| Formula | Space group | Case | Functional | Total energy change on exchanging the positions of two nearby atoms [eV] |
|---|---|---|---|---|
| AgBiZn | #216 | pair of Bi_Ag and Ag_Bi antisite defects, charge: 0 | ML-r2SCAN | 1.12 |
| C12H13NO3 | P21 | N and H on each other's sites, charge: 0 | ML-r2SCAN | 0.46 |
| Ti5InP | P4/mmm | Ti and In on each other's sites, charge: 0 | ML-r2SCAN | 1.31 |
| Al7N8Y | #8 | pair of Al_Y and Y_Al antisite defects, charge: 0 | ML-r2SCAN | -1.14 |
| C6H12N2O2S | #2 | pair of N_S and S_N antisite defects, charge: 0 | ML-r2SCAN | 1.39 |
| Sc2C | R-3m | C and Sc on each other's sites, charge: 0 | ML-r2SCAN | 9.74 |
| Hg5Se7Sn2 | #5 | pair of Hg_Sn and Sn_Hg antisite defects, charge: 0 | ML-r2SCAN | 0.16 |
| BiCo4O8 | #64 | pair of Bi_Co and Co_Bi antisite defects, charge: 0 | ML-r2SCAN+U | 2.59 |
| Cu2ZrLa | P21 | Cu and La on each other's sites, charge: 0 | ML-r2SCAN | 2.29 |
| S2Zr9 | #141 | pair of S_Zr and Zr_S antisite defects, charge: 0 | ML-r2SCAN | 2.35 |
| As2MgS4 | #88 | pair of Mg_As and As_Mg antisite defects, charge: 0 | ML-r2SCAN+U | 1.14 |
| La4MnOTe6 | #186 | pair of Mn_La and La_Mn antisite defects, charge: 0 | ML-r2SCAN | 2.08 |
| AuNi2Sc2 | #127 | pair of Ni_Au and Au_Ni antisite defects, charge: 0 | ML-r2SCAN | 0.76 |
| GaO6Pr2Sc | #14 | pair of Sc_O and O_Sc antisite defects, charge: 0 | ML-r2SCAN | 10.52 |
| Y5Ga4 | C2/m | Ga and Y on each other's sites, charge: 0 | ML-r2SCAN | 3.13 |
| Fe6Nb7 | #166 | pair of Nb_Fe and Fe_Nb antisite defects, charge: 0 | ML-r2SCAN | 0.49 |